Surrogate-model predictions for known or invented materials:

[ML-r2SCAN+rVV10] AcTe₃Y (Pnma): K_0 = 49 GPa
[ML-r2SCAN+rVV10] Ca₂F₂S (P3̄m1): shear elastic modulus = 45 GPa
[an ML model of a learned potential] amorphous Al39Si30Y16La15 oxide: density ρ = 3.7 g/cm³
[ML-HSE06 + spin-orbit coupling] GaAs/In₀.₃₁₂₅Al₀.₆₈₇₅As₀.₈₁₂₅P₀.₁₈₇₅ heterostructure on a (001) InP substrate (remark: this method failed a lab check): valence-band offset (first layer minus the second layer) = 0.5 eV
[ML-r2SCAN+U+rVV10] Br₃CaCrI₂ (P3̄m1): effective hole mass = 1.7 m0
[ML-r2SCAN and HSE06] IrMgO₆Sr₂ (P3̄c1): electronic contribution to the dielectric constant = 5.2
[ML-HSE] RaWO4 (I41/a), Cl on O's site (remark: further charges may be stable): charge-state transition level (+1/0) referenced to the VBM = 4.0 eV
[ML-r²SCAN] SiO₂/HfO₂ (amorphous, oxide dipole layer with Dy/Tc = 75/25) (remark: a learned potential made the glass; this method failed a lab check; the HfO2 is largely crystalline): ΔV_T = -0.33 V
[ML-r2SCAN+U] AsAuF₈Mn (P2₁/c): predicted E_g = 1.5 eV
[ML-r2SCAN+U] Ca2HfMn4V2O11 (P-3m1) (remark: without LO-TO splitting): highest-frequency Γ mode without LO–TO splitting = 688 cm⁻¹
[ML-r2SCAN+rVV10] amorphous SiO₂-ZnO-Y₂O₃-Na₂O (21.8 mol% ZnO, 10.9 mol% Y₂O₃ and 4 mol% Na₂O, balance SiO₂) (remark: a learned potential made the glass): formation energy per atom (E_form) = -2.9 eV/atom
[ML-r²SCAN] amorphous Nb46Ba31Si17B6 oxide (remark: a learned potential made the glass): dielectric constant κ (static) = 14